# Output of a DFT surrogate for possibly hypothetical materials (not first-principles results)

- amorphous GeAsTeSe (atomic ratio Ge:As:Te:Se = 35:18:39:8): ML-r²SCAN+rVV10 (remark: a learned potential made the glass) formation energy per atom (E_form) 0.05 eV/atom
- SrGeTe2 [R3m], Sr vacancy: ML-HSE06 (remark: further charges may be stable) acceptor ionization energy (0/-) 0.10 eV
- Ba3GaS4Cl [Pnma]: ML-r²SCAN+rVV10 rigidity modulus 22.9 GPa
- CoCdLaSO₇ [Pm, monoclinic]: ML-HSE06 (remark: without LO-TO splitting) highest Γ-point phonon frequency 1029 cm^-1
- amorphous GeTeS (atomic ratio Ge:Te:S = 45:21:34): ML-r²SCAN+rVV10 (remark: a learned potential made the glass) formation energy per atom (E_form) -0.09 eV/atom
- interface of In₀.₅Ga₀.₅As with Al₀.₆₂₅Ga₀.₃₇₅As grown on InP(001): ML-HSE06 with spin–orbit coupling (remark: this method failed a lab check) barrier height for holes going from In₀.₅Ga₀.₅As to Al₀.₆₂₅Ga₀.₃₇₅As 0.18 eV
- film of PtCoO₂ on ZnSe(001): ML-r²SCAN with HSE06 band edges (remark: this method failed a lab check) n-type SBH 1.83 eV
- Ag₅SrBa₄ [P4/mmm, tetragonal], (111) face: an ML model of the study of adsorption in HSE06 (starting from r²SCAN's structures) O adsorption energy (HSE06) -1.20 eV
- crystalline W3Al on amorphous HfO2 with 2 O/nm² between them: ML-r²SCAN (remark: a learned potential made the glass) unrelaxed interfacial separation energy per unit area 3.11 J/m^2
- AgGe₂Te₃ [P1̄, triclinic], (001) face: ML-r²SCAN+rVV10 surface energy 0.25 J/m^2
- MoTa₄S₈ [P6₃/mmc, hexagonal]: ML-r²SCAN formation enthalpy -1.22 eV/atom
- PbMo₆CaO₁₈ [P4mm, tetragonal]: ML-HSE06 predicted band gap 1.11 eV
- NH₄I·NH₃ [Pca2₁, orthorhombic]: ML-r²SCAN+rVV10 rigidity modulus 6.0 GPa
- C11H12F2O4Te [P-1]: ML-HSE06 predicted band gap 4.18 eV
- amorphous Si–La–Ti–O (22.3 at.% Si, 9.4 at.% La, 3.1 at.% Ti and 65.1 at.% O): ML-r²SCAN (remark: a learned potential made the glass) formation energy per atom (ΔE_f) -3.17 eV/atom
- V₂SbSiAs₂ [P2₁/m, monoclinic], (001) face: ML-r²SCAN energy of adsorption of OH (r²SCAN meta-GGA) 0.15 eV
- Li₂BrCl [C2, monoclinic], (111̄) face: ML-r²SCAN E_vac − E_VBM 7.28 eV
- amorphous Al–Hf–Y–Sc–O (18.6 at.% Al, 10.2 at.% Hf, 6.8 at.% Y, 2.3 at.% Sc and 62 at.% O): ML-r²SCAN+rVV10 (remark: a learned potential made the glass) formation energy per atom (E_form) -3.54 eV/atom
- BaTe₂(112) on top of InP(110): ML-r²SCAN+rVV10 (remark: this method failed a lab check) work of separation (WoS) 0.73 J/m^2
- GdAlO₃(100)/As₂Se₃(010) interface: ML-r²SCAN+rVV10 with HSE06 band edges (remark: 4f levels left out) barrier height for holes going from GdAlO₃ to As₂Se₃ -1.94 eV
- P63mc MoN(10-10) on P-3m1 PtTe2(0001): ML-r²SCAN+rVV10 (remark: this method failed a lab check) work of separation (WoS) 1.15 J/m^2
- TiCaO₃ [R3̄, rhombohedral]: ML-r²SCAN and r²SCAN+rVV10 low-frequency dielectric constant 19.2
- WNi6Ge [P4/mmm], (101) surface: ML-r²SCAN surface energy 2.25 J/m^2
- film of TaB on CdSe(0001): ML-r²SCAN with HSE06 band edges (remark: this method failed a lab check) n-type SBH -0.43 eV
- CaO(100) on top of LaOF(100), fit 3: ML-r²SCAN+rVV10 (remark: this method failed a lab check) work of separation (WoS) 0.85 J/m^2
- interface of In₀.₂₅Ga₀.₇₅As with GaAs₀.₅Sb₀.₅ grown on GaAs(001): ML-HSE06 with spin–orbit coupling (remark: this method failed a lab check) barrier height for holes going from In₀.₂₅Ga₀.₇₅As to GaAs₀.₅Sb₀.₅ -0.54 eV
- amorphous B64Ti25Li11 oxide: ML-r²SCAN+rVV10 (remark: a learned potential made the glass) tensile modulus 56 GPa
- monolayer Bi2Se3 on TiS2: ML-r²SCAN+rVV10 with HSE06 band edges (remark: this method failed a lab check) n-type SBH 0.35 eV
- Co₃Fe [Pm3̄m, cubic], iron–cobalt anti-site defect pair, charge: 0: ML-r²SCAN energy cost of swapping two nearby atoms 0.18 eV
- AlB2-type CaB₂, (112̄2) face: ML-r²SCAN+rVV10 surface energy 1.34 J/m^2
- amorphous Ti76Zr24 oxide: ML-r²SCAN+rVV10 (remark: a learned potential made the glass) formation energy per atom (E_form) -3.40 eV/atom
- film of WIr₃ on c-BN(110): ML-r²SCAN with HSE06 band edges (remark: this method failed a lab check) n-type SBH 3.18 eV